Approximate values: calculated results with some random noise added.

If you need the vacancy formation energy (VFE) for diffusion of nickel-site copper via nickel vacancies in fcc Ni, approximate r2SCAN gives 1.64 eV.
For the Al0.75Ga0.25As0.1875Sb0.8125/InAs heterojunction (substrate: AlP0.125Sb0.875(001)), the band offset CBM(InAs) − CBM(Al0.75Ga0.25As0.1875Sb0.8125) expected from approximate HSE06 + spin-orbit coupling is about -0.9 eV.
Approximate r2SCAN+rVV10 with HSE06 band edges | 1L-SiH/1L-WSi2N4 (remark: this method failed a lab check: barrier for holes) | band offset VBM(WSi2N4) − VBM(SiH) | about -0.44 eV
Within the approximate r2SCAN+rVV10 approximation, the work of separation for the Cu(001)/CrB-type TaB(101) interface takes the value 3.50 J m-2.
System: a (31-40) GB in Ru interstitially doped with O at positions 1 and 2; functional: approximate r2SCAN (Ansatz, on a learned potential's structure, mesh ang: 32); segregation energy normalized by the number of defects: about -1.4 eV.
[approximate HSE06] The (+1/-2) transition level below the conduction band for a pair made of carbon incorporated on the nitrogen sublattice and lithium incorporated on the gallium sublattice in wurtzite GaN (P63mc) (remark: C_N–Li_Ga can rearrange into a lower defect) is 2.09 eV.
For a system consisting of 1L-WTe2/1L-MoTe2, the approximate r2SCAN+rVV10 with HSE06 band edges band offset CBM(WTe2) − CBM(MoTe2) is about 0.18 eV.
Turning to a Σ11(113) rhodium boundary with its compressed lattice site occupied by B solute, the approximate r2SCAN (VASP, on a learned potential's structure, coarse mesh) segregation energy normalized by the number of defects amounts to about -0.48 eV.
At the approximate r2SCAN level, the partition energy ΔE_part (in Ge relative to in Si) for Be in place of Ge or Si at the interface of Ge on Si(111) (1.95×10¹⁴ per cm²) is -1.29 eV.
For a system consisting of Sb on GaAs(110) (remark: this method failed a lab check: a barrier's change between two contacts on one III–V crystal; this method failed a lab check: a barrier's change between two nitrides or other such compounds on Si or Ge), the approximate r2SCAN with HSE06 band edges p-SBH is 0.7 eV.
For the metastable (+4/+3) transition level below the conduction band of a pair made of germanium incorporated on the lanthanum sublattice and nitrogen incorporated on the oxygen sublattice in hexagonal La2O3, approximate HSE06 yields 3.3 eV.
Method: approximate HSE06 + spin-orbit coupling; property: band offset VBM(AlSb) − VBM(In0.125Ga0.875Sb); structure: the AlSb/In0.125Ga0.875Sb heterojunction (substrate: In0.125Ga0.875Sb(001)); value: about -0.7 eV.
Question: For the In0.5Al0.5As0.625Sb0.375/InAs heterojunction (substrate: InAs(001)), what is the band offset VBM(In0.5Al0.5As0.625Sb0.375) − VBM(InAs) in approximate HSE06 + spin-orbit coupling? Answer: 0.14 eV.
The approximate r2SCAN impurity transfer energy from bulk In0.5Ga0.5P to bulk In0.5Al0.5P for H as an interstitial at the interface of In0.5Al0.5P on In0.5Ga0.5P(001) (1.55×10¹⁴ per cm²) is 0.1 eV.
Applied to the Rh(111)–1L h-BN interface, approximate r2SCAN+rVV10 gives the unrelaxed separation energy per unit area as about 0.53 J m-2.
